Calculated results with some random noise added

Within approximate HSE06, Mg on Si's site next to interstitial C in 4H-SiC in P63mc (remark: Mg_Si–C_i can rearrange into a lower defect) is found to have an ε(0/-1) − Ev of 1.22 eV.

As on C's site next to S on C's site in C in Fd-3m was studied in approximate HSE06, where its binding energy (As_C[+1] + S_C[+1] → (As_C–S_C)[+2], positive if bound) equals -2.08 eV.

A F–vacancy defect pair (FO–VHf) in monoclinic hafnia was studied in approximate HSE06 (remark: v_Hf(-4) may not be converged), where its binding energy (EF at midgap, positive if bound) equals 2.08 eV.

Within approximate HSE06, a C–In defect pair (CO–InGa) in beta-gallium(III) oxide (remark: the host may rearrange around C_O–In_Ga(+2)) is found to have an ε(+3/+2) − Ev of 2.25 eV.